Within ML-r2SCAN, Nb3VC2As2 in P3m1 is found to have a modulus of elasticity in shear of 131 GPa. Within ML-r²SCAN+rVV10, Pt₈Ca₂P in P6̄m2 is found to have a modulus of elasticity in shear of 62 GPa. SnSr₂S₄ in Pnma was studied in ML-r²SCAN+rVV10, where its modulus of elasticity in shear equals 13.8 GPa. Within ML-r²SCAN+rVV10, NaY₄Se₃ in Pm3̄m is found to have a modulus of elasticity in shear of 32.3 GPa. Within ML-r2SCAN, YAuO₃ in Cmmm is found to have a modulus of elasticity in shear of 55 GPa. Within ML-r²SCAN+rVV10, In₂Zn₁₃Se₁₆ in I4̄2m is found to have a modulus of elasticity in shear of 27.1 GPa. Ag₂₄S₈BrF₇ in R3 was studied in ML-r2SCAN, where its modulus of elasticity in shear equals 8.3 GPa. Within ML-r2SCAN, Fr₂OHCl in P2₁/m is found to have a modulus of elasticity in shear of 6.2 GPa. Within ML-r2SCAN, Y₃Li₄SbS₈ in R3̄m is found to have a modulus of elasticity in shear of 32.0 GPa. Y5Co4Ru in P4/mmm was studied in ML-r2SCAN, where its modulus of elasticity in shear equals 48.3 GPa. Ga₂RhIrLa in I4̄m2 was studied in ML-r2SCAN, where its modulus of elasticity in shear equals 55 GPa. CoMnBaI₆ in P1 was studied in ML-r²SCAN+U, where its modulus of elasticity in shear equals 6.7 GPa. Within ML-r2SCAN, W₂Rh₃Mo₁₆VTa₄ in P4̄2m is found to have a modulus of elasticity in shear of 120 GPa. NiMgF₆ in Amm2 was studied in ML-r2SCAN, where its modulus of elasticity in shear equals 34.7 GPa. Within ML-r2SCAN, Al₂CuTi₃C in Fd3̄m is found to have a modulus of elasticity in shear of 119 GPa. Within ML-r²SCAN+rVV10, Ni₂InLa₄Te₄ in R3̄m is found to have a modulus of elasticity in shear of 26.7 GPa.